Formula	Space group	Functional	Result
Pt2V3TiMg18	No. 123	ML-DFT (r2SCAN)	interband imaginary permittivity ε″ at 1.5 eV 35
SrAsS3	P1	ML-r²SCAN+rVV10 shifted to the HSE06 gap	theoretical maximum power conversion efficiency of a 0.5 μm thick solar cell from direct absorption 8 %